compound	space group	theory	estimated band gap [eV]
Ca2O3Ga2	Cmcm, orthorhombic	ML-r2SCAN	0.00
Zr2Al3Fe24Ge30	P3m1	ML-r2SCAN	0.00